Estimates from a network trained on simulations for real and hypothetical materials (not first-principles results)

We ran ML-r2SCAN on La3Mg3Co2 [C2/m] and found that its color coordinate L* is 79.8.